These calculated values have been blurred a little, so none is exact

| Crystal | Case | Method | Remark | +2/+1 charge-state transition energy above the VBM [eV] |
|---|---|---|---|---|
| polar orthorhombic HfO2 | La-on-Hf substitution paired with Y on the Hf sublattice at nearest-neighbour distance | approximate HSE06 | the host may rearrange around La_Hf–Y_Hf(+2); the host may rearrange around La_Hf–Y_Hf(+1) | 0.14 |